According to ML-r2SCAN+U, a (20-1)-oriented surface of AlW$_3$O$_8$ (P-1) has a surface energy γ of 1.4 J m-2.
At the ML model of a dielectric-dependent hybrid with spin–orbit coupling level, the Ca$_{0.5}$Pb$_{0.5}$Zr$_{0.75}$Sn$_{0.25}$O$_3$/SrHf$_{0.25}$Zr$_{0.75}$O$_3$ interface, strained to BaSnO$_3$ (001) (remark: this method failed a lab check) shows a conduction band offset of the second layer with respect to the first layer of 0.2 eV.
At the ML model of a dielectric-dependent hybrid with spin–orbit coupling level, the sodium tantalate/NaNb$_{0.5}$Ta$_{0.5}$O$_3$ interface, strained to YScO$_3$ (001) (remark: this method failed a lab check) shows a conduction band offset of the second layer with respect to the first layer of -0.4 eV.
According to ML-r2SCAN meta-GGA, BaHgO2 (R-3m) (at 300 K) has an isotopically pure lattice thermal conductivity of 7 W m⁻¹ K⁻¹.
According to ML-r2SCAN meta-GGA, the (1-11) surface of BiNi2AlO6 (P-1) has a valence band maximum below the vacuum level of 6.0 eV.
According to ML-r2SCAN meta-GGA, the (112) surface of ZrPdB (Pnma) has a work function φ of 4.0 eV.
According to ML-r2SCAN meta-GGA, amorphous Hf76Sc24 oxide (remark: a learned potential made the glass) has a static dielectric constant of 20.
At the ML-HSE06 hybrid DFT level, CrMn$_3$O$_6$ (R3) shows a predicted E$_{gap}$ of 1.9 eV.
According to ML-r2SCAN meta-GGA, Y$_2$Ni$_2$Ga (Immm) has an incompressibility of 98 GPa.
At the ML model of a learned potential level, amorphous Se21Si19Te60 shows a density (d) of 4.6 g/cm³.
According to ML-r2SCAN with HSE06 band edges, the zinc oxide (000-1)–platinum digermanide interface (remark: this method failed a lab check) has a barrier height Φ$_{Bn}$ of 0.2 eV.
According to ML-r2SCAN+rVV10 with HSE06 band edges, R3m GeTe(11-20) on Pa-3 FeS2(100) has a valence band offset of the film with respect to the substrate of 1.6 eV.
According to ML-HSE06 hybrid DFT, SrAl$_2$S$_4$ (P6/mmm) has a high-frequency dielectric constant of 4.1.
According to ML-r2SCAN meta-GGA, Fe in Ru at 700 K has a free energy of solute segregation to grain boundaries of -0.3 eV.
At the ML-r2SCAN meta-GGA level, LiEr$_3$Hg$_2$ (Cmmm) shows a formation energy of -0.4 eV atom⁻¹.
At the ML-r2SCAN meta-GGA level, CdRu on an amorphous hafnium silicate substrate (remark: a learned potential made the glass; this method failed a lab check) shows a Φ$_m$,eff of 4.0 eV.
According to ML-r2SCAN meta-GGA, Sb solute in W at 750 K has a free energy of solute segregation to grain boundaries of -1.8 eV.
According to ML-r2SCAN meta-GGA, the (10-1) surface of Hf2CuP (P21/m) has a H adsorption energy (r2SCAN) of -0.6 eV.
According to ML-r2SCAN+rVV10, Ti$_2$AlC(0001) [P6$_3$/mmc] deposited on AlInAs$_2$(100) [P-4m2] [zincblende (110)] (remark: this method failed a lab check) has a work of separation of 3.0 J m-2.
According to ML-r2SCAN meta-GGA, Co5Ga2C3 (R-3m) has a predicted E$_{gap}$ of 0.0 eV.
According to ML-r2SCAN meta-GGA, RbAuO$_2$ (Cmcm) has a high-frequency dielectric constant of 3.5.
According to ML-r2SCAN+rVV10, thallium indium disulfide (0001) [P6$_3$/mmc] deposited on zinc sulfide (110) [F-43m] (remark: this method failed a lab check) has a work of separation of 0.2 J m-2.
At the ML-r2SCAN+rVV10 level, the interface between indium(101) and α-MoB-type tungsten monoboride (112) (remark: this method failed a lab check) shows a work of separation of 1.9 J m-2.
At the ML-r2SCAN meta-GGA level, Sc5Sn3 on AlSb(110) shows an interfacial energy γ of 0.1 J m-2.